Approximate values from a learned model

| compound | symmetry | functional | highest plasma frequency [eV] |
|---|---|---|---|
| Sc3Ti3RuTe2 (scandium titanium ruthenium telluride) | P-62m, No. 189 | ML-DFT (r2SCAN) | 2.78 |
| SmCo12B6 | Cmc21 | ML-DFT (r2SCAN) | 2.41 |
| Sc4AsP2O | Cmcm, No. 63 | ML-r2SCAN+rVV10 | 3.12 |
| ordered Ga0.4Al0.6 | R-3m, No. 166 | ML-DFT (r2SCAN) | 10.14 |
| Ta12Ga3Ge2AsN6 | I-4m2, No. 119 | ML-DFT (r2SCAN) | 3.63 |
| Ti4Cr6GeAu7C5 | P4mm | ML-DFT (r2SCAN) | 3.28 |
| Sc9Ni3O2 (scandium nickel oxide) | P-3m1, No. 164 | ML-DFT (r2SCAN) | 2.02 |
| LaPt6In4 | P-6m2 | ML-DFT (r2SCAN) | 4.01 |
| BaLaHg2O6 | P4/mmm | ML-r2SCAN+U | 3.49 |
| La3Y9Co2Se3S | P-3m1, No. 164 | ML-DFT (r2SCAN) | 1.93 |
| ZrIr3B2 (zirconium iridium boride) | P6/mmm, No. 191 | ML-DFT (r2SCAN) | 6.92 |
| BaCu4In8 intermetallic | I4/mmm, No. 139 | ML-DFT (r2SCAN) | 5.20 |
| Ca2LaRh4Ge3 (calcium lanthanum rhodium germanide) | P-4m2, No. 115 | ML-DFT (r2SCAN) | 3.24 |
| Hf3GaWN (hafnium gallium tungsten nitride) | P-3m1, No. 164 | ML-DFT (r2SCAN) | 3.31 |
| Rh6In2Sn3P2 (rhodium indium tin phosphide) | Fddd, No. 70 | ML-DFT (r2SCAN) | 3.57 |
| Nb8Co intermetallic | I4/mmm, No. 139 | ML-DFT (r2SCAN) | 5.85 |
| Pt2CdAu6 intermetallic | R3, No. 146 | ML-DFT (r2SCAN) | 6.23 |
| Ta8Mo intermetallic | I4/mmm, No. 139 | ML-DFT (r2SCAN) | 7.68 |
| Ir2Ga5 | C2/c | ML-DFT (r2SCAN) | 3.39 |
| ZrIn2 intermetallic | Fddd, No. 70 | ML-DFT (r2SCAN) | 3.94 |
| Te2WMg8 | P4/mmm, No. 123 | ML-DFT (r2SCAN) | 3.14 |
| Hf3Ti2Mn3Ag2Ir3 | P-42m | ML-DFT (r2SCAN) | 2.83 |
| Pr2Rh5Sn4 intermetallic | Fmmm, No. 69 | ML-DFT (r2SCAN) | 4.51 |
| Dy10Sn19Ru19Se24 | C2221 | ML-DFT (r2SCAN) | 1.92 |
| Ti2Pd2Rh intermetallic | P4/mbm, No. 127 | ML-DFT (r2SCAN) | 3.99 |
| Ta2Ti4Nb2CdB10 | P312 | ML-DFT (r2SCAN) | 3.75 |
| Y2CuAs2 (yttrium copper arsenide) | P6_3/mmc, No. 194 | ML-DFT (r2SCAN) | 3.39 |
| TiVFe intermetallic | Cmcm, No. 63 | ML-DFT (r2SCAN) | 4.80 |
| BaHfSb2 (barium hafnium antimonide) | Cmmm, No. 65 | ML-DFT (r2SCAN) | 2.39 |
| Zr4VPd4P4 (zirconium vanadium palladium phosphide) | C2/m, No. 12 | ML-DFT (r2SCAN) | 2.32 |
| Y3Mn2Al intermetallic | P4/mmm, No. 123 | ML-DFT (r2SCAN) | 3.35 |
| Ag2B9Ir12Pb8 | Pc | ML-DFT (r2SCAN) | 3.24 |